K₂PdSi₅S₁₂ (P4/nbm), phosphorus replacing sulfur (PS); ML-r2SCAN, against HSE06's band edges; ionisation energy of the defect's deepest level with respect to the closer band edge: 1.22 eV
NaLiNb₂Se₄ (P3̄m1); ML-r2SCAN shifted to the HSE06 gap; index of refraction n for 589 nm light: 4.40
TlLiPbO2 (C2/m); ML-r2SCAN+rVV10 shifted to the HSE06 gap; index of refraction n for 589 nm light: 2.87
Sr₂BiH (P4/nmm); ML-r2SCAN+rVV10 shifted to the HSE06 gap; long-wavelength index of refraction: 2.93
Y₂Co₃Ga₄ (Cmce); ML-r2SCAN; colour parameter L*: 78.3
Cu₂MnO₃ (Fdd2); ML-r2SCAN; Fermi-level spin polarization magnitude: 38.2 %
Ca₄Al₃Sn (Pmm2); ML-r2SCAN; lowest principal unscreened plasma frequency: 1.96 eV
Li2Mn3Rh2O10 (I41), at 300 K; ML-r2SCAN; cutoff frequency for 50% of the phonon heat transport: 72.9 cm⁻¹
KRbThBr₆ (P3̄1c); ML-r2SCAN+rVV10; density-of-states mass of conduction electrons: 35 m_0
Zn₄Cd₂Se₃S₃ (P3̄m1); ML-r2SCAN and r2SCAN+rVV10; lattice contribution to the permittivity ε_latt: 4.38
CdMo₂Au₂Se₅ (Cm); ML-HSE06; predicted band gap with SOC: 0.99 eV
YMgGa₄ (P3m1); ML-revTPSS; average volume per atom: 19.1 Å3/atom
NpAs (P4/mmm); ML-r2SCAN+rVV10; interband ε2 at 1 eV: 21.4
BaSrAg₂S₂F₂ (P4mm); ML-r2SCAN; maximum thickness-shear electromechanical coupling coefficient k²: 1.1 %
BaGeSiS₄ (P2₁/m); ML-r2SCAN+rVV10; hydrostatic bulk modulus: 27 GPa
GaAl₂Sb₃ (Cc), manganese replacing gallium (MnGa); ML-HSE06 (remark: further charges may be stable); trap depth Ec − Et (0/1-): 1.47 eV
elpasolite Rb₂NaHoF₆; ML-r2SCAN; average speed of sound: 2.52 km s⁻¹
Cd₃(SeO₃)₂I₂ (C2/m); ML-r2SCAN+rVV10 shifted to the HSE06 gap; index of refraction n for 589 nm light: 2.09
Nb5AlY2 (C222); ML-r2SCAN; interband ε2 at 0.75 eV: 66
Ru₇Si₈ (Pm3̄m); ML-r2SCAN; ρλ: 19.9 ×10⁻¹⁶ Ω m²
KLi2PSe4 (I-42m); ML-r2SCAN; effective mass of electrons along the crystallographic c axis: 0.51 m_0
In2Nb3S6 (R32); ML-r2SCAN+rVV10; density of states at the Fermi level with spin-orbit coupling: 0.266 per eV per atom
Sc₃Ga₈PoAu₄ (P6̄m2); ML-r2SCAN; elastic tensor component C13: 65 GPa
In0.5Ga0.5P0.125Sb0.875/InAs0.9375Sb0.0625 on CdS0.6875Se0.3125(001); ML-HSE06 + SOC; predicted energy gap of the first layer: 0.384 eV